* single-layer Sb2Te3/MoSi2(110) interface: ML-r2SCAN+rVV10 work of separation without relaxation 1.23 J/m2
* single-layer Bi2Te3/NbN(100) interface: ML-r2SCAN+rVV10 work of separation without relaxation 1.02 J/m2
* single-layer HfS2/RuAl(110) interface: ML-r2SCAN+rVV10 work of separation without relaxation 1.61 J/m2
* single-layer α-In2Se3 (tetrahedral In down)/Ir(111) interface: ML-r2SCAN+rVV10 work of separation without relaxation 0.91 J/m2